All values below are estimates from a machine-learned model of what the named method would give, not calculations or measurements. Some random noise has been added.

Within the estimated hybrid DFT (HSE06) approximation, the association energy (positive = bound) for neutral pair from neutral constituents for a substitutional ruthenium impurity at the strontium site neighboring a substitutional sulfur impurity at the oxygen site (RuSr–SO) in tetragonal strontium titanium trioxide (I4/mcm) takes the value about 1.3 eV.
Estimated DFT (r2SCAN) segregation energy (minimum dopant energy over interface sites minus its energy within the semiconductor) for Zn on a host lattice site at the yttrium antimonide/silicon(100) interface (remark: an idealized interface): -1.89 eV.
The short answer is that the estimated hybrid DFT (HSE06) pairing energy (energy released on pairing) for neutral pair from neutral constituents for a pair made of Pd at an interstitial site and O on the Ge site in zinc blende Si₀.₅Ge₀.₅ (F4̄3m, an ordered alloy) is 1.7 eV.
Our estimated r2SCAN+rVV10 estimate of the separation energy per unit area (after relaxation, impurity kept on the side that minimizes the energy) for the CuAu(101)/tungsten trioxide (001) boundary decorated with 12.9 atoms of Mg per square nanometre (remark: this method failed a lab check: a work of adhesion's change between two substrates) is about 2.5 J/m².
Estimated hybrid DFT (HSE06) binding energy E_b for neutral pair from neutral constituents (positive means attraction) for the Na_Si–Agᵢ center in tetragonal HfSiO₄ (No. 141): 7.9 eV.
Modelling the Ba–B complex (Ba(In)–B(i)) in CuAu-I ordered InGaAs2 (modeled as an ordered alloy) with estimated hybrid DFT (HSE06), one finds that the Eb for neutral defects (positive means attraction) is about 1.03 eV.
The estimated DFT (r2SCAN) result for the dopant segregation energy of substitutional In at the interface between Y3Au2 and silicon(100) (remark: an idealized interface) is about -1.6 eV.
The estimated hybrid DFT (HSE06) result for the binding energy (positive if they attract) (between neutral defects) of a complex of the H interstitial and a Cu atom occupying an Y lattice site (Hᵢ–Cu_Y) in cubic yttrium(III) oxide (Ia3̄) is 4.6 eV.
With the estimated hybrid DFT (HSE06) functional, the binding energy Eb for neutral pair from neutral constituents (isolated defects minus complex) for niobium in an interstitial position adjacent to an oxygen-for-phosphorus substitution in zincblende GaP works out to 1.6 eV.
For the interfacial work of separation of titanium aluminide (101) on tantalum hemicarbide (01-12) with a sheet density of 3.5e14 B atoms per cm² where the two meet (remark: this method has passed no lab check, and failed one on pairs that react), estimated r2SCAN+rVV10 yields about 4.0 J/m².
As for Cl on N's site next to P on N's site in h-BN (P63/mmc), the pairing energy (positive if bound) for neutral defects with estimated hybrid DFT (HSE06) comes out at about 1.49 eV.
Evaluating the interstitial trapping energy for an interstitial Ta atom trapped by a single Bi3V defect in diamond-cubic Ge (Fd-3m) (remark: all defects neutral) with estimated hybrid DFT (HSE06) gives 1.69 eV.
The estimated hybrid DFT (HSE06) prediction for the binding energy E_b (positive = bound) for neutral defects of interstitial Pd next to interstitial Ti in zinc-blende CdTe (F-43m) is 1.69 eV.
The estimated r2SCAN+rVV10 result for the work of separation (relaxed separated slabs minus the joined interface, per unit area, with the impurity on its preferred side) of an interface holding S at 6.0 atoms per nm² between lead(001) and Si-terminated trimolybdenum silicide (110) (remark: this method has passed no lab check, and failed one on pairs that react) is about 0.4 J/m².
At the estimated DFT (r2SCAN) level, the dopant segregation energy (positive if the dopant prefers the semiconductor interior to every interface site) for a single O interstitial at the boundary between silicon(110) and a film of V3Ge (remark: an idealized interface) is about -0.04 eV.
We report the estimated hybrid DFT (HSE06) binding energy Eb (energy released on pairing) for neutral pair from neutral constituents for Ag on Si's site next to Y on Ge's site in zinc-blende SiGe (F-43m, an ordered alloy) as 1.9 eV.
We consider manganese at an interstitial site next to sodium at an interstitial site in cassiterite (SnO2), for which the estimated hybrid DFT (HSE06) Eb for neutral pair from neutral constituents (> 0 is attractive) is 0.2 eV.
Note that the estimated hybrid DFT (HSE06) incremental binding energy (separate cluster and interstitial minus the combined complex, all neutral) for a single Zn interstitial trapped by a vacancy with two S on neighbouring lattice sites in diamond-cubic Ge is about 3.5 eV.
